Surrogate-model predictions

[ML-predicted r2SCAN] 4H-SiC, Ta on the C site paired with a C vacancy in charge state 0: migration enthalpy = 4.58 eV